Estimates for ideal, clean interfaces

formula, theory, remark, W_sep [J m⁻²]
Zn(0001)/Ti-terminated Ti2GaC(0001) (211 MAX type), ML-r2SCAN+rVV10, "this method has passed no lab check, and failed one on pairs that react", 3.52
tetragonal HgCdTe2(100) [zincblende (110)] covered by orthorhombic TiSi(001), ML-r2SCAN+rVV10, this method failed a lab check: work of separation, 1.26
tetragonal Ti4O5(101) covered by hexagonal MnBi(10-10), ML-r2SCAN+rVV10, -, 1.89
tetragonal WO3(001) covered by CsCl-type YAg(110), ML-r2SCAN+rVV10, this method failed a lab check: work of separation, 2.62
cubic Mo3Ga(100) covered by AlB2-type ThNi2(10-10), ML-r2SCAN+rVV10, -, 5.02
tetragonal BaTe3(001) covered by cubic BaSnO3(100), ML-r2SCAN+rVV10, -, 0.37
P63/mmc Hf3Al3C5(0001) on P63mc ZnO(0001)B, ML-r2SCAN+rVV10, this method failed a lab check: work of separation, 4.47
P21/m MoTe2(001) on Cmc21 Ag2GeS3(110), ML-r2SCAN+rVV10, this method failed a lab check: work of separation, 0.28
Cu3Au-type VIr3(111) covered by cementite-type Cr3C(010), ML-r2SCAN+rVV10, -, 6.15
cubic RbCl(100) covered by cubic BN(110), ML-r2SCAN+rVV10, -, 0.29
hexagonal PtSn(10-11) covered by face-centered cubic Rh(100), ML-r2SCAN+rVV10, -, 3.54
Cmcm NiB(010) on Fm-3m PtSn2(110), ML-r2SCAN+rVV10, -, 1.87